Output of a DFT surrogate for materials that may not exist (not first-principles results):

crystal & symmetry & case & functional & result \\
\hline
lanthanum scandium oxide & Pnma, no. 62 & (121) slab & an ML model of the study of adsorption in HSE06+D4 (starting from r2SCAN's structures) & adsorption energy of H by HSE06+D4 0.63 eV \\
Sr$_{2}$PdBr & Cm, no. 8 & (001) slab & ML-RPBE & adsorption energy of OH by RPBE -1.48 eV \\
Ca$_{4}$N$_{4}$Se & Pnma, no. 62 & (001) slab & ML-RPBE & adsorption energy of H by RPBE -0.35 eV \\
RhCuZn$_{2}$Sb$_{2}$ & I-42d, no. 122 & (110) slab & ML-RPBE & adsorption energy of N by RPBE 1.28 eV \\